Learned estimates of DFT results for real and hypothetical materials (not calculations).

ML-DFT (r2SCAN) run on Au4MoO4 [P-42m] (remark: without LO-TO splitting) finished: highest optical phonon frequency at Γ = 803 cm^-1
ML-hybrid DFT (HSE06) run on LuTaO4 [I4_1/amd] (remark: without LO-TO splitting) finished: highest optical phonon frequency at Γ = 906 cm^-1
ML-DFT (r2SCAN) run on Nb2Ga2P2Pb6O19 [P-1] (remark: without LO-TO splitting) finished: highest optical phonon frequency at Γ = 1043 cm^-1
ML-hybrid DFT (HSE06) run on Y2CdZrO6 [P21/c] (remark: without LO-TO splitting) finished: highest optical phonon frequency at Γ = 681 cm^-1
ML-r²SCAN+rVV10 run on SrAgAs [P-6m2] (remark: without LO-TO splitting) finished: highest optical phonon frequency at Γ = 175 cm^-1
ML-r²SCAN+rVV10 run on fülöppite (Pb3Sb8S15) (remark: without LO-TO splitting) finished: highest optical phonon frequency at Γ = 343 cm^-1
ML-DFT (r2SCAN) run on ZnAsP [I2_12_12_1] (remark: without LO-TO splitting) finished: highest optical phonon frequency at Γ = 401 cm^-1
ML-DFT (r2SCAN) run on AgRhO2 [R-3m] (remark: without LO-TO splitting) finished: highest optical phonon frequency at Γ = 614 cm^-1
ML-r²SCANh run on Li2CdGeW4S13 [Pmn2_1] (remark: without LO-TO splitting) finished: highest optical phonon frequency at Γ = 505 cm^-1
ML-DFT (r2SCAN) run on Li2SnF6 [P4_2/mnm] (remark: without LO-TO splitting) finished: highest optical phonon frequency at Γ = 624 cm^-1
ML-hybrid DFT (HSE06) run on scheelite-type NaGdW2O8 [I-4] (remark: without LO-TO splitting) finished: highest optical phonon frequency at Γ = 949 cm^-1
ML-DFT (r2SCAN) run on LuZnGa5 [P4/mmm] (remark: without LO-TO splitting) finished: highest optical phonon frequency at Γ = 212 cm^-1
ML-r²SCAN+rVV10 run on TaSbF10 [P-1] (remark: without LO-TO splitting) finished: highest optical phonon frequency at Γ = 776 cm^-1
ML-DFT (r2SCAN) run on Y2PdIn8 [P1] (remark: without LO-TO splitting) finished: highest optical phonon frequency at Γ = 184 cm^-1
ML-r²SCAN+U run on Co3TiO6 [P1] (remark: without LO-TO splitting) finished: highest optical phonon frequency at Γ = 709 cm^-1
ML-hybrid DFT (HSE06) run on YGaN2 [P2_12_12] (remark: without LO-TO splitting) finished: highest optical phonon frequency at Γ = 726 cm^-1
ML-DFT (r2SCAN) run on BaGa2Si2O8 [P2_1/c] (remark: without LO-TO splitting) finished: highest optical phonon frequency at Γ = 1080 cm^-1
ML-r²SCAN+rVV10 run on RbGdTe2 [R-3m] (remark: without LO-TO splitting) finished: highest optical phonon frequency at Γ = 144 cm^-1
ML-DFT (r2SCAN) run on Cd6Ni16Si7 [Fm-3m] (remark: without LO-TO splitting) finished: highest optical phonon frequency at Γ = 420 cm^-1
ML-r²SCAN+rVV10 run on PtH2S4O14 [P2_1/c] (remark: without LO-TO splitting) finished: highest optical phonon frequency at Γ = 3072 cm^-1
ML-DFT (r2SCAN) run on B3Y13O24 [Pm] (remark: without LO-TO splitting) finished: highest optical phonon frequency at Γ = 1220 cm^-1
ML-DFT (r2SCAN) run on Cu6AuGe [P-6m2] (remark: without LO-TO splitting) finished: highest optical phonon frequency at Γ = 231 cm^-1
ML-r²SCAN+rVV10 run on Be2ThGeN4 [I-42m] (remark: without LO-TO splitting) finished: highest optical phonon frequency at Γ = 796 cm^-1
ML-DFT (r2SCAN) run on Zn2SiO4 [Pnma] (remark: without LO-TO splitting) finished: highest optical phonon frequency at Γ = 996 cm^-1
ML-DFT (r2SCAN) run on Rb3MgH5 [I4/mcm] (remark: without LO-TO splitting) finished: highest optical phonon frequency at Γ = 1373 cm^-1
ML-r²SCAN+rVV10 run on C14H8I2N4 [P21/c] (remark: without LO-TO splitting) finished: highest optical phonon frequency at Γ = 3168 cm^-1
ML-r²SCAN+rVV10 run on TaNb2Se2S4 [P3m1] (remark: without LO-TO splitting) finished: highest optical phonon frequency at Γ = 388 cm^-1
ML-DFT (r2SCAN) run on VAl2O4(OH) [P3_1] (remark: without LO-TO splitting) finished: highest optical phonon frequency at Γ = 2903 cm^-1
ML-r²SCAN+rVV10 run on Li2CuPSe4 [I-4] (remark: without LO-TO splitting) finished: highest optical phonon frequency at Γ = 424 cm^-1
ML-DFT (r2SCAN) run on Zr3Fe3WC2 [Pmma] (remark: without LO-TO splitting) finished: highest optical phonon frequency at Γ = 696 cm^-1
ML-r²SCAN+rVV10 run on Na2PdCl4 [P4/mmm] (remark: without LO-TO splitting) finished: highest optical phonon frequency at Γ = 327 cm^-1
ML-DFT (r2SCAN) run on HfO(SeO3) [Pnma] (remark: without LO-TO splitting) finished: highest optical phonon frequency at Γ = 949 cm^-1